ML estimates for materials that may not exist (not calculations)

When Ni3Ge2 (space group Pmma) is calculated with ML-r2SCAN, quasi-harmonic to first order, the mean linear thermal expansion at 300 K by r2SCAN is 12.6 10⁻⁶/K.

When LiTi7C16 (space group P6/mmm) is calculated with ML-r2SCAN, quasi-harmonic to first order, the mean linear thermal expansion at 300 K by r2SCAN is 7.7 10⁻⁶/K.

When Ti6In6Ga7Ge4 (space group Fm-3m, cubic) is calculated with ML-DFT (r2SCAN), the mean linear thermal expansion at 300 K is 16.0 ppm/K.

When NbAu3 (space group Cmcm) is calculated with ML-r2SCAN, quasi-harmonic to first order, the mean linear thermal expansion at 300 K by r2SCAN is 12.8 10⁻⁶/K.

When stannite Cu2ZnGeTe4 is calculated with ML-r2SCAN+rVV10, the mean linear thermal expansion at 300 K is 9.5 ppm/K.

When TiAs (space group P-6m2, hexagonal) is calculated with ML-DFT (r2SCAN), the mean linear thermal expansion at 300 K is 8.8 ppm/K.

We ran ML-r2SCAN, quasi-harmonic to first order on Nb2VN3 (space group P-3m1, trigonal) and found that its mean linear thermal expansion at 300 K by r2SCAN is 6.1 10⁻⁶/K.

We ran ML-r2SCAN, quasi-harmonic to first order on Sc5PS5 (space group C2/m, monoclinic) and found that its mean linear thermal expansion at 300 K by r2SCAN is 10.9 10⁻⁶/K.

When Ag3GaSiO5 (space group P-1, triclinic) is calculated with ML-r2SCAN, quasi-harmonic to first order, the mean linear thermal expansion at 300 K by r2SCAN is 9.5 10⁻⁶/K.

When Mn (space group Im-3m) is calculated with ML-DFT (r2SCAN), the mean linear thermal expansion at 300 K is 17.2 ppm/K.

When Y7NiPd2 (space group Cmc21) is calculated with ML-DFT (r2SCAN), the mean linear thermal expansion at 300 K is 10.9 ppm/K.

When ZrCuGe2 (space group P4/nmm, tetragonal) is calculated with ML-r2SCAN, quasi-harmonic to first order, the mean linear thermal expansion at 300 K by r2SCAN is 11.3 10⁻⁶/K.

When Y14Fe5Ge42Ir8 (space group Amm2, orthorhombic) is calculated with ML-DFT (r2SCAN), the mean linear thermal expansion at 300 K is 10.6 ppm/K.

When MnTl2 (space group Pa-3, cubic) is calculated with ML-r2SCAN, quasi-harmonic to first order, the mean linear thermal expansion at 300 K by r2SCAN is 25.3 10⁻⁶/K.

When ordered Ga0.875Al0.125As (space group F-43m, cubic) is calculated with ML-r2SCAN+rVV10, the mean linear thermal expansion at 300 K is 5.9 ppm/K.

We ran ML-r2SCAN, quasi-harmonic to first order on CaGa3Si2 (space group P63/mmc, hexagonal) and found that its mean linear thermal expansion at 300 K by r2SCAN is 15.0 10⁻⁶/K.

We ran ML-r2SCAN, quasi-harmonic to first order on Zr2W3Re (space group P63/mmc, hexagonal) and found that its mean linear thermal expansion at 300 K by r2SCAN is 4.6 10⁻⁶/K.

When Mg6MnV2O9 (space group P2221, orthorhombic) is calculated with ML-r2SCAN+U, the mean linear thermal expansion at 300 K is 9.8 ppm/K.

We ran ML-DFT (r2SCAN) on Zr4RhC2 (space group Cmcm, orthorhombic) and found that its mean linear thermal expansion at 300 K is 6.6 ppm/K.

When Mg6Al16Pd7 (space group Fm-3m, cubic) is calculated with ML-r2SCAN, quasi-harmonic to first order, the mean linear thermal expansion at 300 K by r2SCAN is 12.6 10⁻⁶/K.

We ran ML-DFT (r2SCAN) on ordered ZrW0.75Mo1.25 (space group P-6m2, hexagonal) and found that its mean linear thermal expansion at 300 K is 5.1 ppm/K.

When V2Te (space group I4/mcm) is calculated with ML-DFT (r2SCAN), the mean linear thermal expansion at 300 K is 15.1 ppm/K.

We ran ML-r2SCAN, quasi-harmonic to first order on TiAl36Ga7Pt5 (space group P-3c1, trigonal) and found that its mean linear thermal expansion at 300 K by r2SCAN is 12.9 10⁻⁶/K.

When CeInO3 (space group Pna21, orthorhombic) is calculated with ML-DFT (r2SCAN), the mean linear thermal expansion at 300 K is 8.4 ppm/K.

When Tm4AgGa6Al6 (space group Im-3m, cubic) is calculated with ML-r2SCAN, quasi-harmonic to first order, the mean linear thermal expansion at 300 K by r2SCAN is 14.7 10⁻⁶/K.

When olivine Mg2GeO4 is calculated with ML-DFT (r2SCAN), the mean linear thermal expansion at 300 K is 9.8 ppm/K.

We ran ML-r2SCAN+rVV10, quasi-harmonic to first order on Sn4Se4S (space group I4/m) and found that its mean linear thermal expansion at 300 K by r2SCAN is 18.1 10⁻⁶/K.

We ran ML-r2SCAN+rVV10 on ZnSiAs2 (space group I-42d, tetragonal) and found that its mean linear thermal expansion at 300 K is 6.2 ppm/K.

We ran ML-r2SCAN+rVV10, quasi-harmonic to first order on LiLa2US6 (space group P21/c, monoclinic) and found that its mean linear thermal expansion at 300 K by r2SCAN is 14.0 10⁻⁶/K.

When CaY2Si2 (space group P4/mbm) is calculated with ML-r2SCAN, quasi-harmonic to first order, the mean linear thermal expansion at 300 K by r2SCAN is 10.7 10⁻⁶/K.

When Ba3Sr2Mg2Au4 (space group P-3m1, trigonal) is calculated with ML-DFT (r2SCAN), the mean linear thermal expansion at 300 K is 18.1 ppm/K.

When Sc10ZnBi3Sb3Te (space group I-4m2, tetragonal) is calculated with ML-DFT (r2SCAN), the mean linear thermal expansion at 300 K is 12.9 ppm/K.